Machine-learning estimates, not calculations

cubic Ta (100)/cubic SrSe (100)
functional: ML-predicted r²SCAN+rVV10
remark: this method failed a lab check: work of separation
work of separation: 1 J/m²